Rough figures, taken from calculations and perturbed at random

approximate HSE run on alpha-Al2O3 (R-3c), complex of a carbon-for-oxygen substitution and a germanium-for-aluminum substitution (remark: C_O–Ge_Al(+3) has rearranged away from the named sites) finished: Eb (C_O^{••} + Ge_Al^{•} ⇌ (C_O-Ge_Al)^{•••}, positive if bound) = -0.01 eV